Surrogate-model predictions

HfO2 in Pca21, W on Hf's site next to Zr on Hf's site by ML-predicted DFT-HSE06 → Eb for Fermi energy at mid-gap (positive if bound) 0.03 eV